intermetallic Gd<sub>3</sub>Pd<sub>4</sub> (space group R-3, No. 148) by ML-r2SCAN, quasi-harmonic to first order -> direction-averaged linear expansion coefficient α<sub>L</sub>(300 K) computed with the r2SCAN functional 12.7 10⁻⁶/K